Approximate values from a learned model for materials that may not exist (not calculations).

distrontium copper trioxide (#71), vacancy-mediated O self-diffusion, ion charge: -2, path: the easiest; ML-r2SCAN on a learned potential's paths; migration barrier: 1.2 eV
SrLa$_{2}$Ga$_{2}$O$_{7}$ (#139), La on the Sr site, in the growth that favours it most; ML-r2SCAN with HSE06 band edges (remark: further charges may be stable); formation energy with Fermi level in mid gap: -0.9 eV
film of Pb(001) on W$_{2}$C(111); ML-r2SCAN+rVV10 (remark: this method failed a lab check); work of separation: 2.0 J/m²
CuS(0001)/AlSb(110); ML-r2SCAN+rVV10 (remark: this method failed a lab check); work of separation: 1.0 J/m²
La$_{2}$O$_{2}$(O$_{2}$) (#12); ML-HSE06; static dielectric constant: 15
NH$_{4}$MnPO$_{4}$·H$_{2}$O (#62); ML-r2SCAN+U; estimated band gap: 3.9 eV
amorphous SiO2/HfO2 with an oxide layer of 75% Tl and 25% Nb; ML-r2SCAN (remark: a learned potential made the glass; this method failed a lab check; the HfO2 is largely crystalline); threshold shift: -0.98 V
Ga$_{27}$As$_{26}$N (#1), N on the Ga site; ML-r2SCAN with HSE06 band edges (remark: further charges may be stable); transition level above valence band (0/-1): 0.9 eV